Estimates for ideal, clean interfaces

Formula & Method & Remark & W$_{sep}$ [J/m2] \\
\hline
ScAl$_{3}$(100)/Ni(110) stack & estimated r2SCAN+rVV10 & - & 4.5 \\
Ta$_{2}$B(001)/Ru(0001) stack & estimated r2SCAN+rVV10 & - & 5.5 \\
Y(0001)/baddeleyite-type ZrO$_{2}$($\bar{1}$11) & estimated r2SCAN+rVV10 & this method failed a lab check: a work of adhesion's change between two substrates & 2 \\
HfB$_{2}$(11$\bar{2}$0)/YPt$_{2}$(100) stack & estimated r2SCAN+rVV10 & - & 4 \\
SrMg(100)/ZrRu(111) stack & estimated r2SCAN+rVV10 & - & 3.4 \\
ZrSe$_{3}$(001)/ZnGeAs$_{2}$(100) stack & estimated r2SCAN+rVV10 & - & 0.2 \\
Bi(0001)/Na$_{2}$O(111) & estimated r2SCAN+rVV10 & this method failed a lab check: a work of adhesion's change between two substrates & 0.3 \\
BaI$_{2}$(100)/MgS(100) stack & estimated r2SCAN+rVV10 & - & 0.2 \\
Ag(110)/Ta$_{2}$Si(211) stack & estimated r2SCAN+rVV10 & - & 2.6 \\
Hf$_{2}$Si(211)/RbCl(100) stack & estimated r2SCAN+rVV10 & this method failed a lab check: work of separation & 0.5 \\
R-3m LaCuO2(01-12) on P-3m1 BaMg2Sb2(10-11) & estimated r2SCAN+rVV10 & - & 0.8 \\
Os(0001)/TiAl$_{3}$(112) stack & estimated r2SCAN+rVV10 & - & 4.4 \\
CaO$_{2}$(001)/BaMg$_{2}$Sb$_{2}$(0001) stack & estimated r2SCAN+rVV10 & - & 2.3 \\
cubic ZnS(110)/SrN$_{2}$O$_{6}$(110) stack & estimated r2SCAN+rVV10 & - & 0.3 \\
P4/mmm FePt(101) on R-3m RbNdS2(10-14) & estimated r2SCAN+rVV10 & this method failed a lab check: work of separation & 1.1 \\
Fm-3m GeTe(100) on Fm-3m CrN(100) & estimated r2SCAN+rVV10 & - & 0.8 \\